Estimates from a network trained on simulations for possibly hypothetical materials (not simulated directly)

Task: estimate the ML-HSE06 result for interstitial hydrogen (Hᵢ) in AgIn₂AsS₂ in No. 119 (remark: further charges may be stable).
Answer: transition level above valence band (+1/0) 0.79 eV

Task: estimate the ML-HSE06 result for antimony replacing germanium (SbGe) in GeS₂ (germanium disulfide) in No. 142 (remark: further charges may be stable).
Answer: transition level above valence band (+1/0) 1.81 eV

Task: estimate the ML-HSE06 result for interstitial H in NbSeCl3 in P2/c (remark: further charges may be stable).
Answer: transition level above valence band (+1/0) 0.73 eV

Task: estimate the ML-r2SCAN with HSE06 band edges result for fluorine replacing sulfur (FS) in SrCuInS₃ in No. 11 (remark: further charges may be stable).
Answer: transition level above valence band (+1/0) 1.46 eV

Task: estimate the ML-DD-RSH-CAM result for a vacancy on the oxygen sublattice (VO) in MgTeO₄ in No. 13 (remark: further charges may be stable).
Answer: transition level above valence band (+1/0) 3.00 eV

Task: estimate the ML-HSE06 result for the oxygen self-interstitial (Oᵢ) in MgHfO₃ (magnesium hafnate) in No. 63 (remark: further charges may be stable).
Answer: transition level above valence band (+1/0) 0.79 eV

Task: estimate the ML-HSE06 result for tin replacing indium (SnIn) in Na₃Tm₂InSe₆ in No. 12 (remark: further charges may be stable; 4f levels left out).
Answer: transition level above valence band (+1/0) 1.17 eV

Task: estimate the ML-r2SCAN with HSE06 band edges result for oxygen replacing nitrogen (ON) in YSi₂N₃ in No. 12 (remark: further charges may be stable).
Answer: transition level above valence band (+1/0) 2.66 eV